Compound & Space group & Case & Method & Remark & Result \\
\hline
CoCl₂ homobilayer & - & - & ML-r2SCAN+rVV10 & this method failed a lab check & W_sep 0.207 J/m2 \\
amorphous Bi82La13Zn5 oxide & - & - & ML-r2SCAN+rVV10 & a learned potential made the glass & energy of formation ΔE_f -1.60 eV atom⁻¹ \\
Ba3Ga3SbGe2O14 & P321 & - & ML-r²SCAN & - & α_V/3 at 300 K 6.8 ppm/°C \\
In3Hf on amorphous ZrO2 with 2 O/nm² between them & - & - & ML-r²SCAN & a learned potential made the glass; this method failed a lab check & EWF 3.90 eV \\
Mg₃SiS₅ & Pnma & - & ML-r²SCAN & - & elastic shear modulus 32.9 GPa \\
Fe3TaN & P-421m & (001) surface & ML-GGA-PBEsol & - & surface energy per unit area 2.21 J/m2 \\
VIr3 on GaAs(110) & - & - & ML-r2SCAN with HSE06 band edges & this method failed a lab check & Schottky barrier to the conduction band 0.51 eV \\
TlNdOS₂ (102̄) & C2/m & - & ML-r²SCAN & - & surface energy per unit area 0.45 J/m2 \\